README: all listed values are machine-learned estimates of what the stated method would give and should not be cited as calculations or measurements. Some random noise has been added.

For the C_i defect at the junction of VSi2 (CrSi2 type) and Ge(111) (remark: an idealized interface), we find the ML-predicted r2SCAN solute segregation energy (energy with the dopant at its preferred interface site less that with it in the semiconductor) to be about -3.99 eV.
Checked the ML-predicted r2SCAN interface segregation energy (lowest-energy interface site minus semiconductor bulk site) for the YZn (relaxed from COD 1541248)/Si(110) interface with Cu at an interstitial site (remark: an idealized interface) and got -1.7 eV.
Next is the Li interstitial placed at the amorphous Ho0.7Si0.3O1.41N0.16-on-Ge(001) interface (remark: an idealized interface; a learned potential made the glass), where ML-predicted r2SCAN puts the interfacial segregation energy at about -2.4 eV.
The ML-predicted r2SCAN number for the interfacial dopant segregation energy of the Al_Si substitutional defect at the interface of TaN on Si(111) (remark: an idealized interface) is about -2.3 eV.
At the ML-predicted r2SCAN level, the segregation energy (dopant energy at the best interface site minus that inside the semiconductor) for the Ta2B/Si(111) heterointerface hosting interstitial Sc (remark: an idealized interface) is -2.6 eV.
The ML-predicted r2SCAN value of the segregation energy (best interface site versus semiconductor bulk, negative values favour pile-up) for B on a host lattice site at the interface of Si(111) with an overlayer of Zr5Si3 (remark: an idealized interface) is -1.19 eV.
